palladium hafnium manganese oxide (PdHfMnO<sub>6</sub>) (P312), (2-1-12) surface / ML-r²SCAN+U / surface energy: 1.48 J/m²
Ta5Sb4 on 4H-SiC(0001) / ML-r²SCAN / interface energy: 1.88 J/m²
a-SiO<sub>2</sub>/(Ag,Ga)O<sub>x</sub>/a-HfO<sub>2</sub> (Ag:Ga = 75:25 in the interlayer) / ML-r²SCAN (remark: a learned potential made the glass; this method failed a lab check; the HfO2 is largely crystalline) / threshold shift: -0.795 V
Zn0.3125Cd0.6875Se/Hg0.4375Cd0.5Mg0.0625Se on InP(001) / ML-HSE06 + spin-orbit coupling (remark: this method failed a lab check) / electron barrier from the first layer into the second: -0.65 eV
melt-quenched amorphous In<sub>6</sub>Si<sub>20</sub>Te<sub>74</sub> / ML-r²SCAN+rVV10 (remark: a learned potential made the glass) / Young's modulus: 17.5 GPa
melt-quenched amorphous 41.2B<sub>2</sub>O<sub>3</sub>·26.9P<sub>2</sub>O<sub>5</sub>·31.9GeO<sub>2</sub> / ML-r²SCAN with HSE06's shift (remark: a learned potential made the glass; this method failed a lab check) / predicted Tauc gap: 6.06 eV
melt-quenched amorphous Ga<sub>16</sub>Te<sub>48</sub>Se<sub>29</sub>S<sub>7</sub> / ML-HSE (remark: a learned potential made the glass) / predicted gap without tail states: 1.39 eV
YCo<sub>2</sub>Si<sub>2</sub>B (P2/c) / ML-r²SCAN / shear modulus: 107 GPa
P4/nmm AcOBr(001)/P-42m AgIn<sub>5</sub>Se<sub>8</sub>(001) junction / ML-r²SCAN+rVV10 (remark: this method failed a lab check) / work of separation: 0.32 J/m²
a-Mg<sub>86</sub>Si<sub>14</sub> (2.494 g/cc) / ML-r²SCAN+rVV10 (remark: a learned potential made the glass) / Young's modulus: 63 GPa
crystalline Hf3YC4 on amorphous Al2O3 / ML-r²SCAN (remark: a learned potential made the glass; this method failed a lab check) / effective work function: 3.65 eV
Fm-3m NaCl(100)/P3<sub>1</sub>21 AlAsO<sub>4</sub>(01-12) interface / ML-r²SCAN+rVV10 with HSE06 band edges / valence offset (film less substrate): 0.91 eV